Rough figures, taken from calculations and perturbed at random

approximate DFT-HSE06 predicts that the Zr_In–Zr_In center in bixbyite In₂O₃ has a pair binding energy (> 0 is attractive) for neutral pair from neutral constituents of -0.38 eV.
approximate DFT-HSE06 gives the V_In–Al_Ga center in InGaZnO₄ (space group P2/m, #10) (ordered arrangement of the alloy atoms) (remark: the host may rearrange around Al_Ga–v_In(0); Al_Ga–v_In can rearrange into a lower defect; the host may rearrange around v_In(0)) a pair binding energy (> 0 is attractive) for neutral pair from neutral constituents of 0.06 eV.